All values below are estimates from a machine-learned model of what the named method would give, not calculations or measurements. Some random noise has been added.

ML-HSE06 puts the neutral complex binding energy for the Ag-on-Ge substitution adjacent to an extra W atom between lattice sites in quartz-type GeO2 at 7.59 eV.
The short answer is that the ML-HSE06 defect-pair binding energy for a vacancy left by a missing W atom in WS2 (P63/mmc) after capturing a single Ni interstitial (remark: all defects neutral) is about 2.93 eV.
Within ML-HSE06, the binding energy (drop in energy from two distant neutral defects to one neutral pair) for HfSiO4 containing one Ni atom in an interstitial position and the Sb-on-O substitution as nearest neighbours comes to about 4.1 eV.
The short answer is that the ML-HSE06 defect-pair binding energy (all species neutral, positive for attraction) for Fe at an interstitial site and the Pt interstitial on neighbouring sites in hafnon, HfSiO4 is about 1.1 eV.
In ML-HSE06, the binding energy (energy released when two neutral defects form a neutral pair) associated with a single Ni interstitial and the P-on-Mo substitution side by side in bulk 2H-MoS2 is 1.9 eV.
The table lists the ML-HSE06 binding energy (energy released when two neutral defects form a neutral pair) for substitutional Li on the In site adjacent to vanadium at an interstitial site in bixbyite In2O3 as 6.98 eV.
If you need the binding energy (energy released when two neutral defects form a neutral pair) for a complex of a single Zn adatom and an added Hf atom on top of the layer at nearest-neighbour separation in monolayer MoTe2, ML-HSE06 gives 2.2 eV.
Turning to Ag at an interstitial site next to Ca on the Hf sublattice in monoclinic HfO2, the ML-HSE06 pair dissociation energy (energy needed to split the neutral pair into isolated neutral defects) amounts to 5.5 eV.
In the case of a defect pair in fluorite CaF2 with one P atom in place of a host F atom next to Na substituting for Ca, the binding energy (cost of moving the two defects far apart, all species neutral) from ML-HSE06 is 2.42 eV.
In the case of one Zr atom in place of a host Zn atom directly beside the Te_Se substitutional defect in zinc-blende ZnSe, the binding energy (energy released when two neutral defects form a neutral pair) from ML-HSE06 is about 0.68 eV.
The ML-HSE06 value of the defect-pair binding energy for the nearest-neighbour pair of Sb at a site normally held by N and Sb on the N sublattice in bulk hexagonal BN (remark: all defects neutral) is about 0.68 eV.
What does ML-HSE06 give for the defect-pair binding energy of the nearest-neighbour configuration of the P-on-C substitution and one Li atom in an interstitial position in SiC (P63mc) (remark: all defects neutral)? 0.6 eV.
